Neural-network predictions (not first-principles results)

Within ML-r²SCAN+rVV10 shifted to the HSE06 gap, SrS2 (I4/mcm, #140) is found to have a refractive index perpendicular to the c axis at 589 nm of 2.4.
Sr3CoRu2O9 (P63/mmc, #194) was studied in ML-r²SCAN+U shifted to the HSE06 gap, where its refractive index perpendicular to the c axis at 589 nm equals 2.9.